Machine-learning estimates, not calculations

Task: estimate the ML-estimated HSE06 hybrid DFT result for La on Ge's site next to Sb on Ge's site in rutile GeO2 (space group P42/mnm).
Answer: binding energy (positive if they attract) (between neutral defects) 3.35 eV

Q: What does ML-HSE06 hybrid DFT give for indium-site boron complexed with indium-site niobium (BIn–NbIn) in ZB indium phosphide (remark: shallow levels aren't counted)?
A: The transition level below conduction band (+1/0) is 0.35 eV.

Q: What does ML-HSE06 hybrid DFT give for a gallium vacancy complexed with a potassium interstitial (V_{Ga}–Kᵢ) in IGZO (InGaZnO₄) (space group P2/m) (ordered alloy phase) (remark: shallow levels aren't counted)?
A: The transition level above valence band (-1/-2) is 1.17 eV.

Task: estimate the surrogate HSE06 hybrid DFT result for nitrogen-site oxygen complexed with nitrogen-site oxygen (ON–ON) in wurtzite aluminum nitride.
Answer: binding energy (positive if they attract) (O_N(+1) + O_N(+1) → O_N–O_N(+2)) -0.59 eV

Task: estimate the surrogate HSE06 hybrid DFT result for In on Sc's site next to interstitial Cl in cubic Sc2O3 (space group Ia-3) (remark: shallow levels aren't counted).
Answer: transition level above valence band (-1/-3) 5.49 eV

Q: What does estimated r2SCAN meta-GGA give for interstitial manganese (Mnᵢ) diffusion in 3C-silicon carbide (triply positive)?
A: The migration barrier is 3.23 eV.

Task: estimate the surrogate HSE06 hybrid DFT result for a cobalt interstitial complexed with a fluorine interstitial (Coᵢ–Fᵢ) in diamond (carbon).
Answer: binding energy (positive if they attract) (Co_i(+1) + F_i(-1) → Co_i–F_i(0)) 1.61 eV

Q: What does ML-HSE06 hybrid DFT give for oxygen-site sulfur complexed with a sodium interstitial (S_{O}–Naᵢ) in beta-gallium oxide?
A: The binding energy (positive if they attract) (S_O(+4) + Na_i(+1) → S_O–Na_i(+5)) is -1.1 eV.

Task: estimate the estimated HSE06 hybrid DFT result for oxygen-site phosphorus complexed with a potassium interstitial (P_{O}–Kᵢ) in α-alumina (space group R3̄c) (remark: shallow levels aren't counted).
Answer: transition level above valence band (+2/+1) 2.46 eV

Q: What does ML-HSE06 hybrid DFT give for interstitial silver (Agᵢ) diffusion in wurtzite gallium nitride (doubly positive)?
A: The migration barrier is 0.86 eV.

Task: estimate the ML-estimated r2SCAN meta-GGA result for interstitial tantalum (Taᵢ) diffusion in bulk 2H-tungsten diselenide (singly negative).
Answer: migration barrier 1.69 eV

Q: What does ML-HSE06 hybrid DFT give for a chromium interstitial complexed with a manganese interstitial (Crᵢ–Mnᵢ) in monoclinic hafnium oxide (space group P2₁/c)?
A: The binding energy (positive if they attract) (Cr_i(+2) + Mn_i(+2) → Cr_i–Mn_i(+4)) is -0.46 eV.

Task: estimate the ML-HSE06 hybrid DFT result for vacancy-assisted diffusion of substitutional molybdenum on gallium sites in zincblende gallium phosphide (net charge 0).
Answer: migration barrier 2.39 eV

Task: estimate the estimated HSE06 hybrid DFT result for oxygen-site tellurium complexed with a cobalt interstitial (Te_{O}–Coᵢ) in magnesium oxide (MgO) (space group Fm3̄m).
Answer: binding energy (positive if they attract) (Fermi level at the valence band's top) -1.92 eV

Task: estimate the ML-estimated HSE06 hybrid DFT result for boron-site gallium complexed with a nitrogen-on-boron antisite defect (GaB–NB) in hexagonal boron nitride (remark: shallow levels aren't counted).
Answer: transition level above valence band (+2/+1) 0.35 eV

Task: estimate the estimated HSE06 hybrid DFT result for Ta on Hf's site next to interstitial K in HfZrO4 (space group Pc) (an ordered alloy) (remark: shallow levels aren't counted).
Answer: transition level above valence band (0/-2) 4.87 eV